Approximate values: calculated results with some random noise added.

For the transition level above valence band (-3/-4) for a vacancy of Be next to a vacancy of Be in wurtzite BeO (P63mc) (remark: v_Be–v_Be(-3) may not be converged; v_Be–v_Be(-4) may not be converged; v_Be–v_Be can rearrange into a lower defect), the approximate PBE0 value is 4.30 eV.
For a system consisting of the F–C complex (F_{O}–C_{O}) in sapphire (Al₂O₃), the approximate r²SCAN transition level above valence band (+3/+2) is about 1.97 eV.
Based on approximate PBE0, the transition level above valence band (-1/-2) for the vacancy–Si complex (V_{O}–Si_{Hf}) in HfO₂ (Pca2₁) is estimated at about 5.83 eV.
Turning to the N–Al complex (N_{O}–Al_{Hf}) in ordered Hf₀.₅Zr₀.₅O₂ (Pc, alloy with ordered site occupancy) (remark: Al_Hf–N_O(+4) has rearranged away from the named sites), the approximate HSE06 transition level above valence band (+4/+3) amounts to 1.63 eV.
Based on approximate HSE06, the transition level above valence band (0/-1) for the N–Cl complex (N_{S}–Cl_{S}) in 2H-WS₂ (remark: at or just beyond a band edge in HSE06) is estimated at about 1.48 eV.
At the approximate r²SCAN level, the transition level above valence band (+2/0) for the S–S complex (S_{O}–S_{O}) in β-Ga₂O₃ is about 1.85 eV.
For a system consisting of a substitutional Hf impurity at the Y site in bixbyite Y₂O₃, the approximate HSE06 transition level above valence band (0/-1) is about 5.80 eV.
Property: transition level above valence band (0/-2); system: a substitutional Sn impurity at the Hf site in baddeleyite-type HfO₂; approximate r²SCAN value: about 3.86 eV.
The approximate PBE0 data give the transition level above valence band (+6/+4) for the C–C complex (C_{O}–C_{O}) in sapphire (Al₂O₃) (remark: C_O–C_O(+6) may not be converged; C_O–C_O(+4) may not be converged; the host may rearrange around C_O–C_O(+4); a level of C_O–C_O may be missing) as about 1.0 eV.
The short answer is that the approximate HSE06 transition level above valence band (+1/0) for Li on Ga's site next to Zn on Ga's site in β-Ga2O3 (C2/m) (remark: the host may rearrange around Li_Ga–Zn_Ga(+1)) is about 1.2 eV.
